TiNbTaOx glass (Ti:Nb:Ta = 63:31:6); ML-r2SCAN+rVV10 (remark: a learned potential made the glass); ΔE_form: -3.1 eV per atom
rhombohedral ErCu₄Be (112̄0) (space group R3m, No. 160); ML-RPBE; ΔE_H (RPBE): -0.6 eV
interface between largely disordered Al₃Cu and amorphous HfSiO₄, interfacial oxygen 2 nm⁻²; ML-r2SCAN (remark: a learned potential made the glass); unrelaxed interfacial separation energy per unit area: 1.6 J/m2
rhombohedral Zr₂Nb₇Pb (space group R3̄m, No. 166); ML-r2SCAN; bulk modulus B: 140 GPa
C16H14S2 (space group P-1); ML-HSEsol; estimated band gap: 3.4 eV
AgGaTeS (space group Cc), F on S's site; an ML model of the study of a defect (r2SCAN+rVV10, against HSE06's band edges) (remark: further charges may be stable); E_f(defect) at E_F = (E_V + E_C)/2 for the most favorable chemical potentials: 1.4 eV
orthorhombic Hf₃Co₄Ge₂Si₂ (space group Immm, No. 71); ML-r2SCAN; shear modulus of elasticity: 113 GPa
Pm-3n Nb3Ge(100) on P21/c Bi2O3(10-1); ML-r2SCAN+rVV10 with HSE06 band edges (remark: this method failed a lab check); Schottky barrier height for electrons: 1.0 eV
orthorhombic Sr₃V₈SiO₂₄ (100) (space group Cmm2, No. 35), from the bulk band edges; ML-HSE06; ionization potential (IP): 7.5 eV
monoclinic Sr₂Ca₃Si₂N₆ (111̄) (space group C2/c, No. 15); ML-r2SCAN; ionization potential (IP): 2.4 eV
FeBIrO6 (space group P-31c); ML-HSE06; high-frequency dielectric constant: 11
indium hafnium tin oxide glass (Hf/(In+Hf+Sn) = 0.08, Sn/(In+Hf+Sn) = 0.06); ML-r2SCAN+rVV10 (remark: a learned potential made the glass); modulus of elasticity in tension: 113 GPa
monoclinic BaSi(PO₄)₂ (space group C2/m, No. 12), fluorine on the oxygen site, in the growth that favours it most; ML-r2SCAN with HSE06 band edges (remark: further charges may be stable); defect formation enthalpy with the Fermi energy at midgap: 1.3 eV
monoclinic NdGd₃S₂O₁₂ (space group P2₁/c, No. 14); ML-r2SCAN; CBM effective mass: 26 m_0
hexagonal Ca₃NiPtAgIn₃ (space group P6̄, No. 174); ML-r2SCAN; intraband plasma frequency: 4.1 eV
GeSnSe3 (space group Pnma), (101) surface; ML-r2SCAN+rVV10; ionization potential (IP): 5.0 eV